Crystal, Space group, System, Theory, Remark, Result
Cs2CrO4, C2/m, -, ML-r²SCAN+U, without LO-TO splitting, highest Γ-point phonon frequency 937 1/cm
CaAl4O7, C2/c, C on O's site, ML-HSE06, further charges may be stable, E(−1/0) - E_VBM 3.16 eV